compound; symmetry; case; theory; result
K3Ca2SbO6; C2/m; -; ML-DD-r2SCANH with spin-orbit coupling; estimated VBM–CBM gap 6.21 eV
LiNiSn2; Fm-3m, cubic; -; ML-DFT-r2SCAN; plasma energy ħω_p 6.35 eV
Ta2O5; C2/m; -; ML-r2SCAN+U+rVV10; G 62 GPa
Au2FeIr5Ni2; P4/mbm; (311) surface; ML-DFT-r2SCAN; surface energy per unit area 1.95 J/m^2